Rough figures, taken from calculations and perturbed at random.

We report the approximate r²SCAN+rVV10 with HSE06 band edges barrier height for electrons going from HfNBr to SiH for SiH/HfNBr bilayer as about 1.96 eV.
For In0.0625Ga0.9375As0.8125Sb0.1875/GaAs0.1875Sb0.8125 on InP(001), the barrier height for electrons going from In$_{0.0625}$Ga$_{0.9375}$As$_{0.8125}$Sb$_{0.1875}$ to GaAs$_{0.1875}$Sb$_{0.8125}$ expected from approximate HSE06 with spin–orbit coupling is 0.55 eV.
For substitutional Sb on the Ge site at the GaAs/Ge(001) interface (1.55×10¹⁴/cm²), the approximate r2SCAN energy change on moving the impurity from the main interface site to a substitutional site in the germanium interior is 0.0 eV.
At the approximate HSE06 level, the binding energy E$_b$ (> 0 is attractive) for neutral pair from neutral constituents for a vacancy–vacancy defect pair (V$_{O}$–V$_{Ti}$) in rutile titania (remark: sensitive to the host's soft mode; the host may rearrange around v_O–v_Ti(0); the host may rearrange around v_Ti(0)) is about 4.77 eV.
Here the migration barrier E$_m$ in the [0 1 0] direction for N migration by the vacancy mechanism in HfSiO4 (I41/amd, zircon-type, on O's site, paired with a vacancy of O, charge -1) (remark: At the highest saddle the closed shell isn't the lowest electronic state) is given by approximate HSE06 as 4.34 eV.
Checked the approximate HSE06 E$_m$ in the (0 0 1) plane for migration of the hafnium interstitial in La$_2$O$_3$ (lanthana) (P$\bar{3}$m1, hexagonal, 4+ charge state) and got 1.5 eV.
Using approximate r²SCAN (VASP, relaxed), we find that the bulk-to-site segregation energy for Ga for Si in the film (site 11, with 6 Ti, 1 Ge and 2 Si as neighbours) at a contact of amorphous Ti0.50(Si,Ge)0.50 on Si0.5Ge0.5, sample 4 is -0.19 eV.
Applied to vacancy-assisted diffusion of substitutional tin on silicon sites in SiC (silicon carbide) (P6$_3$mc, 4H, neutral charge state, unpaired electrons: 2), approximate r2SCAN gives the E$_m$ in the (0 0 1) plane as 5.5 eV.
Within the approximate HSE06 approximation, the metastable charge-state transition level (2-/-) under the CBM for a magnesium–titanium defect pair (Mg$_{Hf}$–Ti$_{Hf}$) in HfO$_2$ (hafnia) (Pca2$_1$) takes the value 4.92 eV.
Within the approximate HSE06 with spin–orbit coupling approximation, the barrier height for electrons going from Al$_{0.625}$Ga$_{0.375}$As$_{0.875}$P$_{0.125}$ to Al$_{0.6875}$Ga$_{0.3125}$As for the junction between Al$_{0.625}$Ga$_{0.375}$As$_{0.875}$P$_{0.125}$ and AlGaAs (68.75% Al), strained to Al$_{0.6875}$Ga$_{0.3125}$As (001) takes the value 0.2 eV.
Within the approximate HSE06 with spin–orbit coupling approximation, the barrier height for electrons going from Al$_{0.25}$Ga$_{0.75}$N to Al$_{0.5}$Ga$_{0.5}$N for the junction between AlGaN (25% Al) and AlGaN (50% Al), strained to Al$_{0.25}$Ga$_{0.75}$N (0001) takes the value 0.12 eV.
Turning to the junction between InAlP (62.5% In) and Al$_{0.1875}$Ga$_{0.8125}$As$_{0.75}$P$_{0.25}$, strained to GaAs (001), the approximate HSE06 with spin–orbit coupling barrier height for electrons going from In$_{0.625}$Al$_{0.375}$P to Al$_{0.1875}$Ga$_{0.8125}$As$_{0.75}$P$_{0.25}$ amounts to 0.2 eV.
Going by approximate r2SCAN, the E$_m$ in the (0 0 1) plane for vacancy-assisted diffusion of substitutional beryllium on aluminum sites in AlN (aluminum nitride) (P6$_3$mc, wurtzite, 4- charge state) (remark: The guest and the vacancy have formal charges of one sign, so they may repel, and be kept together only by the definition) should be 2.12 eV.
Density functional theory with approximate HSE06 puts the energy of the highest-lying transition state in which the impurity atom moves for vacancy-assisted diffusion of substitutional calcium on indium sites in InP (indium(III) phosphide) (F$\bar{4}$3m, zinc-blende, 4- charge state) (remark: The guest and the vacancy have formal charges of one sign, so they may repel, and be kept together only by the definition) at about 0.04 eV.
